A machine-learned model estimated all of the following values to approximate the stated functional; they are not calculations or measurements. Some random noise has been added.

Question: For an interface holding Si impurities at 5.2e14 cm⁻² between Pd(111) and MoB(112) (α-MoB structure) (remark: this method has passed no lab check, and failed one on pairs that react), what is the relaxed interfacial work of separation in ML-predicted r2SCAN+rVV10? Answer: 3.0 J/m².
Turning to the Ir(001)/Al2O3(0001) (corundum structure) interface with 0.93 ML of C (remark: this method failed a lab check: a work of adhesion's change between two substrates), the ML-predicted r2SCAN+rVV10 relaxed adhesion energy (work per area to split the interface, minimized over which surface keeps the impurity) amounts to about 1.20 J/m².
Note on the nearest-neighbour configuration of an extra N atom between lattice sites and a single Be atom replacing Si in Si (Fd-3m) (remark: all defects neutral): pairwise binding energy with ML-predicted HSE06 is 2.13 eV.
The capture energy (drop in energy on adding one neutral interstitial to the neutral cluster) that ML-predicted HSE06 assigns to the vacancy-dopant cluster SbV in Ge (Fd-3m) with interstitial Cr attached is 2.9 eV.
With exchange and correlation described by ML-predicted r2SCAN, the energy of segregation (dopant at the optimal interface site minus dopant in the semiconductor) for Be at a site normally held by Si at the junction of Pd and Si(111) (remark: an idealized interface) is -1.8 eV.
For Au(111) deposited over an amount of H equivalent to 0.47 ML on BaSO4(100) (baryte structure) (remark: this method failed a lab check: a work of adhesion's change between two substrates), ML-predicted r2SCAN+rVV10 gives the relaxed adhesion energy (work per area to split the interface, minimized over which surface keeps the impurity) as 0.4 J/m².
Method: ML-predicted HSE06; property: pair stabilization energy (energy saved by combining two neutral defects into a neutral complex); structure: interstitial Mn paired with one Pt atom in an interstitial position at nearest-neighbour distance in HfSiO4 (I41/amd); value: about 1.88 eV.
For the impurity-modified work of separation for the interface between La(111) and CaF2(110) (fluorite structure) containing Ti at 1.50 monolayer coverage (remark: this method failed a lab check: a work of adhesion's change between two substrates), the ML-predicted r2SCAN+rVV10 value is about 1.0 J/m2.
Turning to C at an interstitial site as a nearest neighbour of a single Hf interstitial in bulk 2H-WSe2, the ML-predicted HSE06 binding energy (neutral pair relative to its separate neutral parts, positive if bound) amounts to 2.2 eV.
The entry for substitutional Ga on the Si site at the SiGe(110) face beneath a layer of IrSi (remark: an idealized interface) records the ML-predicted r2SCAN segregation energy per dopant atom as 0.07 eV.
Method: ML-predicted r2SCAN+rVV10; property: separation energy per unit area (after relaxation, impurity kept on the side that minimizes the energy); structure: Li(110) in contact with rock salt-type HfC(110) across an interface containing 1.05 ML of B (remark: this method has passed no lab check, and failed one on pairs that react); value: 2.1 J/m².
The ML-predicted r2SCAN number for the interfacial dopant segregation energy of LaSi2 on Ge(001) with P on a host lattice site at the interface (remark: an idealized interface) is -1.6 eV.
We consider a single Mo interstitial as a nearest neighbour of Pt on the Mo sublattice in bulk 2H-MoS2 (remark: all defects neutral), for which the ML-predicted HSE06 pairwise binding energy is 1.8 eV.
